# Neural-network predictions for possibly hypothetical materials

formula, method, remark, result
"interface of Al0.1875Ga0.8125As0.6875Sb0.3125 with Al0.625Ga0.375As0.6875P0.3125, (001) orientation, at the in-plane lattice constant of In0.625Al0.375As", ML-HSE06+SOC, this method failed a lab check, barrier height for holes going from Al0.1875Ga0.8125As0.6875Sb0.3125 to Al0.625Ga0.375As0.6875P0.3125 0.5 eV
Zn0.875Mg0.125S0.4375Se0.3125Te0.25/ZnSe on Ge(110), ML-HSE06+SOC, this method failed a lab check, barrier height for holes going from Zn0.875Mg0.125S0.4375Se0.3125Te0.25 to ZnSe 0.2 eV
"interface of In0.3125Ga0.6875As0.75Sb0.25 with InP, (001) orientation, at the in-plane lattice constant of InP", ML-HSE06+SOC, this method failed a lab check, barrier height for holes going from In0.3125Ga0.6875As0.75Sb0.25 to InP 0.7 eV
"interface of Si with AlGaAs (Al content 43.75%), (001) orientation, at the in-plane lattice constant of ZnSe", ML-HSE06+SOC, this method failed a lab check, barrier height for holes going from Si to Al0.4375Ga0.5625As 0.1 eV
"interface of CdS with GaAsP (P content 68.75%), (001) orientation, at the in-plane lattice constant of GaAs", ML-HSE06+SOC, this method failed a lab check, barrier height for holes going from CdS to GaAs0.3125P0.6875 -1.1 eV
In0.4375Ga0.5625P/Al0.5Ga0.5As0.75Sb0.25 on GaAs(110), ML-HSE06+SOC, this method failed a lab check, barrier height for holes going from In0.4375Ga0.5625P to Al0.5Ga0.5As0.75Sb0.25 -0.7 eV
"interface of In0.5625Al0.4375As0.5625Sb0.4375 with GaAsSb (Sb content 12.5%), (001) orientation, at the in-plane lattice constant of GaSb", ML-HSE06+SOC, this method failed a lab check, barrier height for holes going from In0.5625Al0.4375As0.5625Sb0.4375 to GaAs0.875Sb0.125 -0.3 eV
"interface of Si0.03125Ge0.875Sn0.09375 with In0.25Al0.25Ga0.5As, (110) orientation, at the in-plane lattice constant of GaAs", ML-HSE06+SOC, this method failed a lab check, barrier height for holes going from Si0.03125Ge0.875Sn0.09375 to In0.25Al0.25Ga0.5As 0.8 eV
"interface of GaAsSb (Sb content 62.5%) with InP, (001) orientation, at the in-plane lattice constant of GaAs", ML-HSE06+SOC, this method failed a lab check, barrier height for holes going from GaAs0.375Sb0.625 to InP 1.1 eV
Cd0.625Mg0.375S/In0.0625Ga0.9375As0.75P0.25 on InP(110), ML-HSE06+SOC, this method failed a lab check, barrier height for holes going from Cd0.625Mg0.375S to In0.0625Ga0.9375As0.75P0.25 -1.8 eV
"interface of InGaAs (In content 43.75%) with In0.1875Al0.0625Ga0.75As0.8125P0.1875, (110) orientation, at the in-plane lattice constant of Al0.875Ga0.125P", ML-HSE06+SOC, this method failed a lab check, barrier height for holes going from In0.4375Ga0.5625As to In0.1875Al0.0625Ga0.75As0.8125P0.1875 0.3 eV
MgS0.1875Se0.8125/InP on InP(001), ML-HSE06+SOC, this method failed a lab check, barrier height for holes going from MgS0.1875Se0.8125 to InP -1.4 eV
"interface of CdSSe (Se content 68.75%) with In0.5625Al0.25Ga0.1875As0.1875P0.8125, (110) orientation, at the in-plane lattice constant of InAs", ML-HSE06+SOC, this method failed a lab check, barrier height for holes going from CdS0.3125Se0.6875 to In0.5625Al0.25Ga0.1875As0.1875P0.8125 -0.7 eV
Si0.125Ge0.875/Zn0.375Cd0.0625Mg0.5625S0.75Se0.125Te0.125 on Si0.75Ge0.25(001), ML-HSE06+SOC, this method failed a lab check, barrier height for holes going from Si0.125Ge0.875 to Zn0.375Cd0.0625Mg0.5625S0.75Se0.125Te0.125 1.8 eV
Hg0.5625Zn0.4375Te/Hg0.5625Mg0.4375Te on HgTe(001), ML-HSE06+SOC, this method failed a lab check, barrier height for holes going from Hg0.5625Zn0.4375Te to Hg0.5625Mg0.4375Te 0.3 eV
"interface of InAsSb (Sb content 25%) with In0.625Al0.125Ga0.25As, (001) orientation, at the in-plane lattice constant of InAs0.75P0.25", ML-HSE06+SOC, this method failed a lab check, barrier height for holes going from InAs0.75Sb0.25 to In0.625Al0.125Ga0.25As 0.3 eV
"interface of AlGaN (Al content 75%) with Mg0.125Cd0.1875Zn0.6875O, (0001) orientation, at the in-plane lattice constant of AlN", ML-HSE06+SOC, this method failed a lab check, barrier height for holes going from Al0.75Ga0.25N to Mg0.125Cd0.1875Zn0.6875O -0.7 eV
Zn0.125Cd0.1875Mg0.6875Te/MgTe on CdS0.3125Te0.6875(001), ML-HSE06+SOC, this method failed a lab check, barrier height for holes going from Zn0.125Cd0.1875Mg0.6875Te to MgTe 0.2 eV
CdS0.8125Se0.1875/Al0.625Ga0.375As0.4375Sb0.5625 on InP(001), ML-HSE06+SOC, this method failed a lab check, barrier height for holes going from CdS0.8125Se0.1875 to Al0.625Ga0.375As0.4375Sb0.5625 -1.5 eV
InAs/Al0.625Ga0.375As0.625P0.375 on InP(001), ML-HSE06+SOC, this method failed a lab check, barrier height for holes going from InAs to Al0.625Ga0.375As0.625P0.375 0.4 eV
"interface of Zn0.6875Cd0.3125S0.75Se0.25 with In0.3125Al0.3125Ga0.375P, (110) orientation, at the in-plane lattice constant of GaAs", ML-HSE06+SOC, this method failed a lab check, barrier height for holes going from Zn0.6875Cd0.3125S0.75Se0.25 to In0.3125Al0.3125Ga0.375P -0.7 eV
"interface of InAsP (P content 12.5%) with GaAsSb (Sb content 93.75%), (001) orientation, at the in-plane lattice constant of InAs0.625P0.375", ML-HSE06+SOC, this method failed a lab check, barrier height for holes going from InAs0.875P0.125 to GaAs0.0625Sb0.9375 -0.6 eV
Al0.75Ga0.25As0.9375P0.0625/Al0.25Ga0.75As0.5625Sb0.4375 on Ge(110), ML-HSE06+SOC, this method failed a lab check, barrier height for holes going from Al0.75Ga0.25As0.9375P0.0625 to Al0.25Ga0.75As0.5625Sb0.4375 -1.0 eV
Al0.5Ga0.5Sb/In0.125Al0.875As0.25Sb0.75 on InAs(001), ML-HSE06+SOC, this method failed a lab check, barrier height for holes going from Al0.5Ga0.5Sb to In0.125Al0.875As0.25Sb0.75 0.3 eV
"interface of GaAsSb (Sb content 43.75%) with GaAsP (P content 43.75%), (001) orientation, at the in-plane lattice constant of In0.0625Al0.9375As", ML-HSE06+SOC, this method failed a lab check, barrier height for holes going from GaAs0.5625Sb0.4375 to GaAs0.5625P0.4375 0.6 eV
In0.25Al0.75N/Al0.625Ga0.375N on Mg0.125Zn0.875O(0001), ML-HSE06+SOC, this method failed a lab check, barrier height for holes going from In0.25Al0.75N to Al0.625Ga0.375N 0.0 eV
"interface of In0.5Ga0.5As0.9375Sb0.0625 with In0.4375Al0.5625As0.375P0.625, (001) orientation, at the in-plane lattice constant of In0.6875Ga0.3125As", ML-HSE06+SOC, this method failed a lab check, barrier height for holes going from In0.5Ga0.5As0.9375Sb0.0625 to In0.4375Al0.5625As0.375P0.625 0.5 eV
"interface of In0.25Ga0.75As0.75Sb0.25 with In0.3125Al0.5625Ga0.125Sb, (110) orientation, at the in-plane lattice constant of Al0.875Ga0.125Sb", ML-HSE06+SOC, this method failed a lab check, barrier height for holes going from In0.25Ga0.75As0.75Sb0.25 to In0.3125Al0.5625Ga0.125Sb -0.1 eV
"interface of AlAsP (P content 81.25%) with AlGaAs (Al content 43.75%), (001) orientation, at the in-plane lattice constant of GaP", ML-HSE06+SOC, this method failed a lab check, barrier height for holes going from AlAs0.1875P0.8125 to Al0.4375Ga0.5625As -0.9 eV
"interface of InAlP (In content 62.5%) with AlPSb (Sb content 18.75%), (001) orientation, at the in-plane lattice constant of InP", ML-HSE06+SOC, this method failed a lab check, barrier height for holes going from In0.625Al0.375P to AlP0.8125Sb0.1875 -0.3 eV
"interface of GeSn (Sn content 9.375%) with Si0.59375Ge0.3125Sn0.09375, (110) orientation, at the in-plane lattice constant of Ge", ML-HSE06+SOC, this method failed a lab check, barrier height for holes going from Ge0.90625Sn0.09375 to Si0.59375Ge0.3125Sn0.09375 0.5 eV
"interface of In0.1875Ga0.8125As0.3125Sb0.6875 with In0.25Al0.75As0.1875Sb0.8125, (001) orientation, at the in-plane lattice constant of In0.77Ga0.23As", ML-HSE06+SOC, this method failed a lab check, barrier height for holes going from In0.1875Ga0.8125As0.3125Sb0.6875 to In0.25Al0.75As0.1875Sb0.8125 0.2 eV